monoclinic ordered Na0.5Li0.5YSe2 [P2/m]
functional: ML-DFT-HSE06
estimated least direct gap with spin-orbit coupling: 2.4 eV